Estimates for ideal, clean interfaces

We ran estimated r2SCAN+rVV10 on Fe3Si (111)/TaSb2 (001) and found that its work of separation per unit area is 3.88 J m-2.